Estimates for ideal, clean interfaces

{"compound": "Cu3Au(111)/t-ZrO2(100)", "method": "estimated r²SCAN+rVV10", "remark": "this method failed a lab check: work of separation", "work of separation [J/m²]": 1.03}
{"compound": "Zr2Se(100)/Ti5Si3(10-11)", "method": "estimated r²SCAN+rVV10", "work of separation [J/m²]": 2.43}
{"compound": "ErMg(110)/GdTaO4(010)", "method": "estimated r²SCAN+rVV10", "remark": "this method failed a lab check: work of separation", "work of separation [J/m²]": 1.53}
{"compound": "ErMg(100)/Cu3TaTe4(100)", "method": "estimated r²SCAN+rVV10", "remark": "this method failed a lab check: work of separation", "work of separation [J/m²]": 1.93}
{"compound": "P63/mmc Mo2GaC(0001) on P63/mmc AlTi4N3(0001)", "method": "estimated r²SCAN+rVV10", "work of separation [J/m²]": 6.42}
{"compound": "Fm-3m TiN(100) on R-3m KPrS2(10-14)", "method": "estimated r²SCAN+rVV10", "remark": "this method failed a lab check: work of separation", "work of separation [J/m²]": 0.62}
{"compound": "Ti(10-11)/Mo3Te4(01-12)", "method": "estimated r²SCAN+rVV10", "work of separation [J/m²]": 2.12}
{"compound": "Pt(110)/Ba3SnO(111)", "method": "estimated r²SCAN+rVV10", "work of separation [J/m²]": 3.39}